Surrogate-model predictions

polar orthorhombic HfO2 (Pca21), F_O–Cr_i pair by estimated HSE06 → complex binding energy (positive = bound) for F_O (q = -1) + Cr_i (q = -3) → (F_O–Cr_i) (q = -4) 0.79 eV